These calculated values have been blurred a little, so none is exact.

Within the approximate DFT (r2SCAN) approximation, the lowest total energy found for defects 4.6 Å apart minus that of the nearest pair in the -1 charge state for Sn substituting for Hf neighboring N substituting for O in baddeleyite-type hafnium dioxide takes the value about 0.07 eV.
[approximate DFT (r2SCAN)] The lowest total energy found for defects 4.56 Å apart minus that of the nearest pair in the -2 charge state for Li on Zn's site next to Na on Zn's site in wurtzite ZnO (P63mc) is -0.2 eV.
Approximate DFT (r2SCAN) | N substituting for O neighboring Ga substituting for Zn in zincite (zinc(II) oxide) | lowest total energy found for defects 3.79 Å apart minus that of the nearest pair in the 0 charge state | about 0.3 eV
For Mg substituting for Hf neighboring F substituting for O in monoclinic hafnium dioxide (P21/c), we find the approximate DFT (r2SCAN) lowest total energy found for defects 4.52 Å apart minus that of the nearest pair in the -1 charge state to be about 0.5 eV.
Approximate DFT (r2SCAN) lowest total energy found for defects 4.71 Å apart minus that of the nearest pair in the 0 charge state for As on Ge's site next to B on Ge's site in diamond-cubic Ge (Fd-3m): about 0.01 eV.
Turning to C on Ga's site next to Ge on Ga's site in wurtzite GaN (P63mc), the approximate DFT (r2SCAN) lowest total energy found for defects 4.5 Å apart minus that of the nearest pair in the +2 charge state amounts to about 0.2 eV.
For reference, the approximate DFT (r2SCAN) lowest total energy found for defects 4.71 Å apart minus that of the nearest pair in the -2 charge state for N substituting for O neighboring N substituting for O in tetragonal rutile stannic oxide is 0.20 eV.
With the approximate DFT (r2SCAN) functional, the lowest total energy found for defects 4.33 Å apart minus that of the nearest pair in the +1 charge state for an O monovacancy neighboring N substituting for O in cubic indium sesquioxide works out to 0.3 eV.
Density functional theory with approximate DFT (r2SCAN) puts the lowest total energy found for defects 3.23 Å apart minus that of the nearest pair in the +3 charge state for an O monovacancy neighboring In substituting for Zn in wurtzite zinc(II) oxide at -0.34 eV.
Within the approximate DFT (r2SCAN) approximation, the lowest total energy found for defects 4.52 Å apart minus that of the nearest pair in the +2 charge state for an O monovacancy neighboring Sn substituting for Hf in monoclinic hafnium dioxide (P21/c) takes the value 0.4 eV.
The approximate DFT (r2SCAN) number for the lowest total energy found for defects 4.52 Å apart minus that of the nearest pair in the +2 charge state of Ge on Si's site next to Se on Si's site in diamond cubic Si (Fd-3m) is 0.11 eV.
What does approximate DFT (r2SCAN) give for the lowest total energy found for defects 4.56 Å apart minus that of the nearest pair in the -1 charge state of Ti substituting for Zr neighboring La substituting for Zr in monoclinic zirconium oxide? about 0.23 eV.
In the approximate DFT (r2SCAN) description of La substituting for Hf neighboring C substituting for O in ordered Hf0.5Zr0.5O2 (Pc, an ordered alloy), the lowest total energy found for defects 4.48 Å apart minus that of the nearest pair in the -3 charge state is -0.75 eV.
Approximate DFT (r2SCAN) lowest total energy found for defects 4.41 Å apart minus that of the nearest pair in the -2 charge state for Al substituting for Ge neighboring Al substituting for Ge in rutile germanium oxide: -0.10 eV.
In the case of Si substituting for Al neighboring Mg substituting for Al in rhombohedral lanthanum aluminum oxide (R-3c), the lowest total energy found for defects 5.36 Å apart minus that of the nearest pair in the 0 charge state from approximate DFT (r2SCAN) is 0.18 eV.
